Predictions of a model fitted to DFT for materials that may not exist

When ZnAg [P-4m2] is calculated with ML-r2SCAN, the resistivity ρ at 300 K is 5.3 μΩ·cm.
We ran ML-r2SCAN+U on MoS2O7 [Pa-3] and found that its hole effective mass mh* is 8.3 mₑ.
We ran ML-r2SCAN+rVV10 on orthorhombic PtGeSe(010)/orthorhombic CuSe2(101) (remark: this method failed a lab check) and found that its work of separation is 0.78 J/m².
We ran ML-r2SCAN on Br in the Cu matrix (T = 500 K) and found that its grain-boundary segregation free energy ΔG_seg is -1.15 eV.